At the ML-r²SCAN level, Ni2Y7 [P-31m, #162] shows a plasma frequency of 1.67 eV.